Al5 Co3 Mg4 O16 (space group P-1, no. 2) by ML-hybrid DFT (HSE06) => shear elastic modulus 112 GPa
Lu2O3 (110) on GeSb2Te4 (0001) by ML-r²SCAN+rVV10 (remark: this method failed a lab check) => interface separation energy 0.4 J/m2
C12H8CdI2N4O (space group P21) by ML-r²SCAN+rVV10 => predicted energy gap 2.2 eV
As1 O4 Y1 (space group P21/c, no. 14) by ML-r²SCAN, quasi-harmonic to first order => r2SCAN-calculated average linear thermal expansivity at room temperature 7 ×10⁻⁶ K⁻¹
Be1 K1 O4 P1 (space group Pna21, no. 33) by ML-DFT (r2SCAN) (remark: without LO-TO splitting) => highest-frequency Γ mode without LO–TO splitting 1209 cm⁻¹
CrP2/ZnO (0001) Schottky contact by ML-DFT (r2SCAN) => γ_int 1.1 J/m2
Gd2 La2 O3 S3 (space group R-3c, no. 167) by ML-PBE0 => predicted energy gap 4.2 eV
Au1 F5 Pd1 Rb1 (space group Imma, no. 74) by ML-hybrid DFT (HSE06) => predicted energy gap 1.1 eV
ZnHgSO (space group Cmce), at 300 K by ML-DFT (r2SCAN) => phonon thermal conductivity of the isotopically pure crystal 1.6 W m⁻¹ K⁻¹
B2 H13 Mg1 N3 (space group P21/c, no. 14) by ML-r²SCAN+rVV10 => predicted energy gap 5.6 eV
Bi2S3 (space group R-3m), (0001) surface by an ML model of the study of adsorption in HSE06 (starting from r²SCAN's structures) => E_ads of CO (HSE06) 0.0 eV
MnO3 bilayer by ML-r²SCAN+rVV10 (remark: this method failed a lab check) => separation work 0.34 J/m2
Ni2TeSeP (space group P21/m), (201) surface by ML-r²SCAN+rVV10 => surface energy σ 0.5 J/m2
Cu1 F7 Ga1 K2 (space group C2/c, no. 15) by ML-hybrid DFT (HSE06) => predicted energy gap 4.8 eV
Au1 K1 Np1 S3 (space group Amm2, no. 38) by ML-hybrid DFT (HSE06) => predicted energy gap 1.8 eV
YRh5/AlGaSb2 (001) Schottky contact by ML-r²SCAN with HSE06 band edges (remark: this method failed a lab check) => Schottky barrier height for electrons 0.4 eV
non-crystalline (TeO2)0.6(TiO2)0.4 by ML-r²SCAN+rVV10 (remark: a learned potential made the glass) => density (d) 5.0 g/cm³
junction between InGaAs (In fraction 0.875) and GaAsSb (Sb fraction 0.6875) grown on GaSb(001) by ML-HSE06+SOC (remark: this method failed a lab check) => valence band discontinuity ΔEv (positive if higher in In0.875Ga0.125As) -0.5 eV
Cr (111)/rhombohedral BaTiO3 (11-20) interface by ML-r²SCAN+rVV10 with HSE06 band edges (remark: this method failed a lab check) => Schottky barrier height for electrons 0.3 eV
non-crystalline (Ta2O5)0.538(ZrO2)0.262(HfO2)0.2 by ML-r²SCAN+rVV10 (remark: a learned potential made the glass) => density (d) 7.5 g/cm³
CsV2AsO8 (space group P1) by ML-DFT (r2SCAN) => hole eff. mass 11 m0
ordered Ba0.25Ca1.75NaScSe0.5S3.5 (space group P2/m, no. 10) by ML-hybrid DFT (HSE06) => predicted energy gap 2.3 eV
Mg1 P2 (space group Pna21, no. 33), Mn at the P position by an ML model of the study of a defect (r²SCAN, against HSE06's band edges) (remark: further charges may be stable) => defect formation energy at mid-gap under the most favorable growth conditions 2.9 eV
Ga1 O5 Sr1 Ta1 (space group C2/c, no. 15), Pt at the Ga position by ML-r²SCAN with HSE06 band edges (remark: further charges may be stable) => acceptor ionization energy (0/−1) 3.7 eV